These calculated values have been blurred a little, so none is exact.

For Al for Si in plane 3 (site 1, with 1 Ge and 3 Si as neighbours) at a contact of amorphous Ti0.50(Si,Ge)0.50 on Si0.5Ge0.5, wide sample 3, the approximate HSE06 (Ansatz, unrelaxed) bulk-to-site segregation energy is -0.55 eV.
Using approximate r2SCAN (VASP, relaxed), we find that the bulk-to-site segregation energy for the C impurity occupying Si site 1 in atomic plane 1 of an amorphous Ti₀.₅₀(Si,Ge)0.50 contact to Si₀.₅Ge₀.₅ (sample 2, neighbouring atoms: 3 Ti, 2 Ge and 1 Si) is -1.01 eV.
Evaluating the bulk-to-site segregation energy for the tin impurity occupying silicon site 1 in plane 3, surrounded by 4 Si, at an amorphous Ti₀.₅₀Si₀.₅₀ contact on silicon (wide sample 7) with approximate r2SCAN (VASP, relaxed, force limit: 0.01, spin orbit: False) gives about 0.1 eV.
The short answer is that the approximate r2SCAN (VASP, relaxed, k points: 4, spin orbit: False) bulk-to-site segregation energy for B substituting for Si in plane 2 (site 4, 4 Si neighbors) at the a-Pt₀.₅₀Si₀.₅₀/Si interface, sample 2 is -0.29 eV.
According to approximate r2SCAN (Ansatz, on VASP's structure, spin orbit: False), the bulk-to-site segregation energy for Sn for Ge in plane 1 (site 4, with 3 Ti, 2 Ge and 1 Si as neighbours) at a contact of amorphous Ti0.50(Si,Ge)0.50 on Si0.5Ge0.5, sample 9 equals about 0.2 eV.
